Neural-network predictions for possibly hypothetical materials

[ML-r2SCAN+rVV10] melt-quenched amorphous 53.9HfO2·19.8Ta2O5·26.3SiO2 (remark: a learned potential made the glass): Young's modulus = 102 GPa
[ML-r2SCAN+rVV10] melt-quenched amorphous Nb0.97Sr0.03O1.941N0.343 (remark: a learned potential made the glass): Young's modulus = 86 GPa
[ML-r2SCAN+rVV10] melt-quenched amorphous P40Se60 (remark: a learned potential made the glass): Young's modulus = 14.7 GPa
[ML-r2SCAN+rVV10] melt-quenched amorphous Ge41As29Se30 (remark: a learned potential made the glass): Young's modulus = 36.5 GPa
[ML-r2SCAN+rVV10] melt-quenched amorphous Ge8As10S82 (remark: a learned potential made the glass): Young's modulus = 11.0 GPa
[ML-DFT-r2SCAN] a-Ni38Co36Ta8B18 (remark: a learned potential made the glass; the modulus is about 15% above a fully relaxed glass's): Young's modulus = 159 GPa
[ML-r2SCAN+rVV10] melt-quenched amorphous 55.5Ga2O3·26.4P2O5·18.2HfO2 (remark: a learned potential made the glass): Young's modulus = 81 GPa
[ML-r2SCAN+rVV10] melt-quenched amorphous 47P2O5·35Nb2O5·18Bi2O3 (remark: a learned potential made the glass): Young's modulus = 55 GPa